- P-6m2 NbN(10-12) on P42/mnm Bi2MgO6(110): ML-r²SCAN+rVV10 with HSE06 band edges (remark: this method failed a lab check) barrier height Φ_Bn -1.04 eV
- film of FeAl3Si2(001) (Pbcn) on Ag2ZnSiS4(010) (Pc): ML-r²SCAN+rVV10 with HSE06 band edges (remark: this method failed a lab check) barrier height Φ_Bn 1.16 eV